Calculated results with some random noise added

monoclinic HfO2, Lu_Hf-Sn_Hf pair by approximate HSE06 => transition level below conduction band (+1/0) 5.32 eV